Machine-learning estimates, not calculations

zinc-blende GaP, complex of a Ta_Ga substitution and substitutional Zr on the Ga sublattice by estimated HSE06 -> binding energy of the pair in charge state 0 0.44 eV